A fitted model's guesses (not first-principles results).

Bi2MgS4 (space group C2/m); ML-r²SCAN; mean electron mass 0.37 electron masses
TlCaTiNbO6 (space group R3); ML-r²SCAN; mean electron mass 1.18 electron masses
Al2VSn3Pb3Se8S2 (space group P4); ML-r2SCAN+rVV10; mean electron mass 0.73 electron masses
Se2S (space group P2/c); ML-r²SCAN; mean electron mass 0.59 electron masses
Ca2InGaF8 (space group P2/m); ML-r²SCAN; mean electron mass 0.84 electron masses
Ti2MnSb2Te2O8 (space group P3); ML-r²SCAN; mean electron mass 1.10 electron masses
germanium disulfide (space group R3m); ML-r2SCAN+rVV10; mean electron mass 0.32 electron masses
La3AlTe6 (space group Cmc21); ML-r2SCAN+rVV10; mean electron mass 0.76 electron masses
Cr6TiVO8 (space group Pna21); ML-r2SCAN+U; mean electron mass 2.9 electron masses
Cs2CaMgBi2 (space group P-4m2); ML-r²SCAN; mean electron mass 0.155 electron masses
Y2SeO6 (space group P-3); ML-r²SCAN; mean electron mass 0.90 electron masses
Nb2CuF13 (space group P21); ML-r2SCAN+rVV10; mean electron mass 17.6 electron masses
Ni13Ir2O16 (space group R-3m); ML-r2SCAN+U; mean electron mass 0.95 electron masses
Ag3TaCl2F6 (space group C2/m); ML-r²SCAN; mean electron mass 0.56 electron masses
magnesium antimonate (space group P-31m); ML-HSE06 with spin-orbit coupling where it matters, over all directions; mean electron mass 0.34 electron masses
Cu3Ga4Al7O18 (space group C2/m); ML-r2SCAN, without spin-orbit coupling, over all directions; mean electron mass 0.48 electron masses
H5C21S2NF10 (space group P-1); ML-r2SCAN+rVV10; mean electron mass 3.8 electron masses
Hg4Al2Si2O11 (space group C2); ML-r²SCAN; mean electron mass 0.45 electron masses
NaCaSnON (space group P63mc); ML-r2SCAN+rVV10; mean electron mass 0.51 electron masses
Sr4N2S (space group Cmcm); ML-r²SCAN; mean electron mass 0.35 electron masses
C12H22F3OP (space group Cc); ML-r2SCAN+rVV10; mean electron mass 6.0 electron masses
FeO2(IO3) (space group Cc); ML-r2SCAN+rVV10; mean electron mass 2.14 electron masses
C5H10N10O2 (space group P1); ML-r2SCAN+rVV10; mean electron mass 9.9 electron masses
Li3In3Te3S2O (space group P212121); ML-r²SCAN; mean electron mass 0.263 electron masses
MgSr3O6 (space group Cmmm); ML-r²SCAN; mean electron mass 0.99 electron masses
C18H38S4O8 (space group P-1); ML-r2SCAN+rVV10; mean electron mass 5.5 electron masses
Pr2(HAsO3)3·H2O (space group P21/c); ML-r²SCAN; mean electron mass 3.7 electron masses
Gd3InO6 (space group Cmc21); ML-r²SCAN; mean electron mass 0.51 electron masses
KCo(SBr4)2 (space group C2/m); ML-r2SCAN+U; mean electron mass 2.05 electron masses
C7H6O2S5 (space group P21); ML-r2SCAN+rVV10; mean electron mass 5.3 electron masses
CoSnZr4O10 (space group P4/ncc); ML-r²SCAN; mean electron mass 3.3 electron masses
BeMoOF4 (space group P4/n); ML-r2SCAN+U; mean electron mass 8.7 electron masses